# Output of a DFT surrogate for real and hypothetical materials

Pt$_{12}$ZnCa$_3$ intermetallic (P4/mmm) | ML-r2SCAN | R at λ = 633 nm: 60 %
TiCrRhZn intermetallic (F$\bar{4}$3m) | ML-r2SCAN | R at λ = 633 nm: 55 %
Cu2OsB2 (P4/mnc) | ML-r2SCAN | R at λ = 633 nm: 52 %
Zr8O3N3S2 (P4mm) | ML-r2SCAN | R at λ = 633 nm: 66 %
barium lanthanum nickel antimonide BaLaNi$_2$Sb$_2$ (P$\bar{3}$m1) | ML-r2SCAN+rVV10 | R at λ = 633 nm: 40 %
PtSbAl (F$\bar{4}$3m) | ML-r2SCAN | R at λ = 633 nm: 41 %
Y$_6$AlSn intermetallic (P4/mmm) | ML-r2SCAN | R at λ = 633 nm: 58 %
CaY$_3$Mg$_2$ intermetallic (P4/mmm) | ML-r2SCAN | R at λ = 633 nm: 57 %
Ba$_4$AuIn intermetallic (C2/c) | ML-r2SCAN | R at λ = 633 nm: 55 %
Ta$_2$NbCr intermetallic (Pnma) | ML-r2SCAN | R at λ = 633 nm: 58 %
Ca$_4$B$_2$Ge (Cmcm) | ML-r2SCAN | R at λ = 633 nm: 43 %
W4Nb4Pt (I4/mmm) | ML-r2SCAN | R at λ = 633 nm: 64 %